Machine-learning estimates, not calculations

crystal & theory & remark & work of separation per unit area [J/m²] \\
\hline
Fm-3m La(110) on Cmcm TiSi2(010) & ML-predicted r2SCAN+rVV10 & - & 3 \\
LiPb(10-11) (R-3m) on CdAs2O6(10-10) (P-31m) & ML-predicted r2SCAN+rVV10 & this method failed a lab check: work of separation & 2.2 \\
ZrIr3(100) (Pm-3m) on Co2FeSi(111) (Fm-3m) & ML-predicted r2SCAN+rVV10 & - & 5.6 \\
Tl(10-11) (P6_3/mmc) on Mg(10-10) (P6_3/mmc) & ML-predicted r2SCAN+rVV10 & - & 1.1 \\